Machine-learning estimates, not calculations

At the ML-estimated r²SCAN+rVV10 level, P6/mmm ZrB2(10-11) on Pnnm CaCl2(110) (remark: this method failed a lab check: work of separation) shows a separation work of 0.76 J m-2.